Neural-network predictions for possibly hypothetical materials (not simulated directly).

- AlNbO3 (space group P-62m), at 300 kelvin: ML-r2SCAN median lifetime (heat carriers) 15.5 ps
- Zn2B2O5 (space group P212121), at 300 kelvin: ML-r2SCAN median lifetime (heat carriers) 16.7 ps
- AgZn2GaSe2S2 (space group Cm), at 300 kelvin: ML-r2SCAN+rVV10 median lifetime (heat carriers) 10.3 ps
- Ba2SrCuCr2F14 (space group C2/c), at 300 kelvin: ML-r2SCAN+U median lifetime (heat carriers) 5.1 ps
- KTcO4 (space group P21/c), at 300 kelvin: ML-r2SCAN median lifetime (heat carriers) 2.61 ps
- AlZn3GaS3O3 (space group R3), at 300 kelvin: ML-r2SCAN median lifetime (heat carriers) 49 ps
- BiIn2AlS6 (space group C2/c), at 300 kelvin: ML-r2SCAN median lifetime (heat carriers) 12.4 ps
- Sr5FeAuO8 (space group R3), at 300 kelvin: ML-r2SCAN median lifetime (heat carriers) 8.3 ps
- Sr2MnO3 (space group Immm), at 300 kelvin: ML-r2SCAN median lifetime (heat carriers) 6.1 ps
- MgBeGe2P4 (space group I-4), at 300 K: ML-r2SCAN median lifetime (heat carriers) 66 ps
- Al2EuVBr6 (space group R3), at 300 kelvin: ML-r2SCAN+U median lifetime (heat carriers) 9.1 ps
- MnIn(PO4)2 (space group C2/m), at 300 K: ML-r2SCAN+U median lifetime (heat carriers) 8.3 ps
- LiPaO3 (space group R3c), at 300 kelvin: ML-r2SCAN median lifetime (heat carriers) 9.0 ps
- Na9La2Pu3Sc4Se18 (space group P-3), at 300 kelvin: ML-r2SCAN+rVV10 median lifetime (heat carriers) 9.9 ps
- ordered SnSe0.75S0.25 (space group P63mc), at 300 kelvin: ML-r2SCAN+rVV10 median lifetime (heat carriers) 8.0 ps
- Mn3Ho2Te6 (space group R3), at 300 kelvin: ML-r2SCAN+rVV10 median lifetime (heat carriers) 14.0 ps